Machine-learning estimates for materials that may not exist:

- amorphous Ge–Si–B–O–N (20.2 at.% Ge, 13 at.% Si, 5 at.% B, 37.7 at.% O and 24.1 at.% N): ML-r²SCAN (remark: a learned potential made the glass) static dielectric constant 7.15
- amorphous SiAsSe (atomic ratio Si:As:Se = 34:37:29): ML-r²SCAN (remark: a learned potential made the glass) static dielectric constant 9.5